Estimates from a network trained on simulations for known or invented materials:

According to ML-DD-RSH-CAM, a sulfur-for-arsenic substitution in BaVO₆As (P2₁/c) (remark: further charges may be stable) has an E(+1/0) - E_VBM of 3.31 eV.